Au2Cu2Al4ZrMg4 (P4/mmm)
functional: ML-DFT-r2SCAN
C66: 52.9 GPa

CrPtRu4Ga2 intermetallic (P4/mmm)
functional: ML-DFT-r2SCAN
C66: 88.6 GPa

Y4Rh2CuGa intermetallic (P4/mmm)
functional: ML-DFT-r2SCAN
C66: 32.7 GPa

tantalum vanadium chromium boride (Ta4V3CrB7) (P1)
functional: ML-DFT-r2SCAN
C66: 239.4 GPa

francium nickel sulfide (Fr2Ni3S4) (P-1)
functional: ML-r2SCAN+rVV10
C66: 17.7 GPa

HfCrAl5 intermetallic (P4/mmm)
functional: ML-DFT-r2SCAN
C66: 51.6 GPa

La2Rh2Zn3Ga intermetallic (Cm)
functional: ML-DFT-r2SCAN
C66: 23.8 GPa

CrAsSe4 (P-1)
functional: ML-r2SCAN+rVV10
C66: 15.9 GPa

Si4GaB2 (Cmcm)
functional: ML-DFT-r2SCAN
C66: 88.6 GPa

Hf12Zn8Cu3W intermetallic (C2221)
functional: ML-DFT-r2SCAN
C66: 60.2 GPa

RhMnNi intermetallic (Imma)
functional: ML-DFT-r2SCAN
C66: 99.6 GPa

Nb4MoMn5 intermetallic (Pmmn)
functional: ML-DFT-r2SCAN
C66: 69.4 GPa